| compound | space group | case | method | net moment change [μB] |
|---|---|---|---|---|
| Sr3Ca2O10 | P3121 | neutral Sr vacancy, Sr-rich | ML-r²SCAN | 1.69 |